# Values estimated by a neural network for materials that may not exist

Cu₃Sb₄Tb₃ [No. 220] was studied in ML-r²SCAN+rVV10, where its phonon band center equals 126 cm^-1.
Within ML-r2SCAN, BeF₃Rb [No. 19] is found to have a phonon band center of 335 cm^-1.
Li8ThO6 [R-3] was studied in ML-r2SCAN, where its phonon band center equals 379 cm^-1.
ordered CdSi₀.₂₅Sn₀.₃₇₅Ge₀.₃₇₅As₀.₂₅P₁.₇₅ [No. 82] was studied in ML-r2SCAN, where its phonon band center equals 213 cm^-1.
Within ML-r2SCAN, Si₂Th₂Zr [No. 139] is found to have a phonon band center of 169 cm^-1.
Within ML-r2SCAN, Se₃Te [No. 33] is found to have a phonon band center of 116 cm^-1.
Within ML-r2SCAN, O₅TiY₂ [No. 62] is found to have a phonon band center of 359 cm^-1.
Within ML-r2SCAN, KAcBeF6 [P21/m] is found to have a phonon band center of 286 cm^-1.
Within ML-r²SCAN+rVV10, ordered Mg₀.₅Cd₀.₅S [No. 115] is found to have a phonon band center of 212 cm^-1.
Within ML-r²SCAN+rVV10, C₁₅H₁₄N₄O₄ [No. 2] is found to have a phonon band center of 1105 cm^-1.
Cr3In2Cu3TeS5 [Pnma] was studied in ML-r²SCAN+rVV10, where its phonon band center equals 189 cm^-1.
HfSn2Sb5F17 [P21/c] was studied in ML-r2SCAN, where its phonon band center equals 218 cm^-1.
Within ML-r2SCAN, Mg₂Sb₂Zn [No. 156] is found to have a phonon band center of 135 cm^-1.
Within ML-r2SCAN, Ti6VSb3P2Pd12 [Pm] is found to have a phonon band center of 163 cm^-1.
Within ML-r²SCAN+rVV10, CsAlS2 [I4/mcm] is found to have a phonon band center of 213 cm^-1.
Within ML-r²SCAN+U, NiWO4 [Cmmm] is found to have a phonon band center of 385 cm^-1.